Estimates for ideal, clean interfaces

Mo<sub>3</sub>B<sub>2</sub>(100) on top of CsAu(110) | surrogate r2SCAN+rVV10 (remark: this method failed a lab check: work of separation) | work of separation: 1.45 J/m2
Y<sub>2</sub>BiO<sub>2</sub>(001) on top of ThIr<sub>5</sub>(0001) | surrogate r2SCAN+rVV10 | work of separation: 3.69 J/m2
Pd<sub>2</sub>Ge(10-10) on top of Ge<sub>2</sub>ON<sub>2</sub>(110) | surrogate r2SCAN+rVV10 (remark: this method failed a lab check: work of separation) | work of separation: 1.77 J/m2
TiTe<sub>2</sub>(0001) on top of Ca<sub>4</sub>P<sub>2</sub>O(110) | surrogate r2SCAN+rVV10 (remark: this method failed a lab check: work of separation) | work of separation: 0.54 J/m2